- OsYSr$_{2}$O$_{6}$ (No. 166): ML-r2SCAN+U shifted to the HSE06 gap real refractive index (589 nm) 2.31
- Zn$_{13}$Ca (No. 226): ML-r²SCAN F$_{vib}$(200 K) -0.9 meV/atom
- BaSn(SeO3)2 (C2/c), at 300 K: ML-r²SCAN lattice thermal diffusivity (D$_{lat}$) 0.57 mm²/s
- GaSrMgCa (No. 160): ML-r²SCAN smallest principal plasma frequency 2.75 eV